# Machine-learning estimates for real and hypothetical materials

ML-r2SCAN+U predicts that Li2NiF5 (space group C2/c) (remark: without LO-TO splitting) has a top zone-centre optical mode of 632 cm^-1.

ML-r2SCAN, quasi-harmonic to first order predicts that YMg5Pd6 (space group P2/m, no. 10) has a r2SCAN-calculated average linear thermal expansivity at T = 300 K of 16 ppm/°C.

ML-DFT (r2SCAN) gives Co2Te (space group Pnnm, no. 58) a mean linear CTE at 300 K of 18 ppm/°C.

ML-r2SCAN+rVV10 gives the Ag(001)–SiO2(100) (rutile structure) interface (remark: this method failed a lab check) a work of separation of 0.4 J/m².

ML-DFT (r2SCAN) gives amorphous Ag45Ta32Hf23 oxide (remark: a learned potential made the glass) a total dielectric constant (electronic + ionic) of 20.

ML-r2SCAN+rVV10 with HSE06 band edges gives Mo(110) on KMgF3(110) (cubic perovskite structure) an n-type SBH of 3.1 eV.

ML-DFT (r2SCAN) predicts that the ZnSe(11-20) surface (space group P63mc, no. 186) (from the bulk band edges) has an IP of 5.9 eV.

ML-r2SCAN with HSE06 band edges gives the fluorine self-interstitial (F_i) in Rb3Na2PbF9 (space group P-3m1, no. 164) (at the allowed chemical potentials that minimize its formation energy) (remark: further charges may be stable) a defect formation energy E^f for a mid-gap Fermi level of 1.6 eV.

ML-DFT (r2SCAN) predicts that a dilute Se dopant in Zr (space group P6/mmm, no. 191) has a solution energy relative to the elemental solute of -1.3 eV.

ML-r2SCAN with HSE06's shift predicts that amorphous Si41Al31C28 oxide (remark: a learned potential made the glass; this method failed a lab check) has an estimated Tauc gap of 6.6 eV.

ML-hybrid DFT (HSE06) gives amorphous Se81Al19 oxide (remark: a learned potential made the glass) an estimated Eg (with band tails) of 4.4 eV.

ML-r2SCAN+rVV10 predicts that SrAu2SiS4 (space group I222, no. 23) (T/K = 300) has an isotopically pure lattice thermal conductivity of 1.2 W/(m K).

ML-HSE06 + SOC gives In0.5625Al0.0625Ga0.375As/In0.1875Al0.8125As0.9375Sb0.0625 on Al0.9375Ga0.0625Sb(001) (remark: this method failed a lab check) a valence band lineup (In0.5625Al0.0625Ga0.375As measured from In0.1875Al0.8125As0.9375Sb0.0625) of 0.2 eV.

an ML model of the study of adsorption in HSE06 (starting from r2SCAN's structures) predicts that the GaAlAs2(112) surface (space group P-4m2, no. 115) has a hydrogen adsorption energy calculated with the HSE06 hybrid functional of 0.7 eV.

ML-DFT (r2SCAN) gives Y8NTe3P4 (space group R-3m, no. 166) a Drude plasma energy ħΩ_p of 3.1 eV.

ML-DFT (r2SCAN) gives the Nb2BN(130) surface (space group Cmcm, no. 63) a surface formation energy of 2.2 J/m².

ML-DFT (r2SCAN) predicts that Sc3Pd2In3 (space group P-62m) has an E_form of -0.7 eV per atom.

ML-r2SCAN with HSE06 band edges gives a GdSi2 contact on AlGaN2(000-1) (remark: this method failed a lab check; 4f levels left out) an n-type SBH of 1.8 eV.

ML-r2SCAN+U+rVV10 gives Tl2WI6 (space group I4/mmm, no. 139) an E_form of -0.4 eV per atom.

ML-DFT (r2SCAN) predicts that the neutral gallium vacancy (VGa) in Ti2GaAl5 (space group Pbam, no. 55) (Ga-rich regime) has a defect formation energy of 0.9 eV.

ML-DFT (r2SCAN) gives a dilute S solute in Ta (space group Im-3m) a solution energy relative to the elemental solute of -0.1 eV.

ML-DFT (r2SCAN) predicts that the Zr3NbSr8(0001) surface (space group R3m, no. 160) has a meta-GGA (r2SCAN) adsorption energy for *H of -0.9 eV.

ML-r2SCAN+rVV10 predicts that the neutral selenium vacancy (VSe) in InSe (space group R3m, no. 160) (Se-rich regime) has a defect formation energy of 2.5 eV.

ML-r2SCAN+D3 gives amorphous S-Ga-Sb (24 at.% Ga and 10 at.% Sb, balance S) (remark: a learned potential made the glass) a formation energy E_f of -0.4 eV per atom.

ML-hybrid DFT (HSE06) predicts that LiAgIn2S4 (space group Pc) has an estimated energy band gap of 2.4 eV.

an ML model of the study of a defect (r2SCAN, against HSE06's band edges) gives a palladium interstitial defect (Pd_i) in Al2Sn2O7 (space group C2/c, no. 15) (remark: further charges may be stable) a mid-gap defect formation energy in the most favourable chemical-potential limit of 1.7 eV.

ML-DFT (r2SCAN) predicts that Hf3Si on amorphous SiO2 (remark: a learned potential made the glass; this method failed a lab check) has a gate electrode EWF of 3.8 eV.

ML-DFT (r2SCAN) gives BiGa3Nb12O36 (space group Cm, no. 8) a B0 of 153 GPa.

ML-DFT (r2SCAN) gives Cs2PtF6 (space group Fm-3m, no. 225) a hole effective mass mp* of 21 m_0.

ML-DFT (r2SCAN) predicts that amorphous Mg-Al-O (cation ratio Mg:Al = 80:20) (remark: a learned potential made the glass) has a total dielectric constant (electronic + ionic) of 10.

ML-DFT (r2SCAN) gives a LaZn4 contact on GaN(10-10) an interface energy of 0.8 J/m².

ML-DFT (r2SCAN) predicts that LaNi3 (space group Imm2, no. 44) has a Drude plasma energy ħΩ_p of 2.6 eV.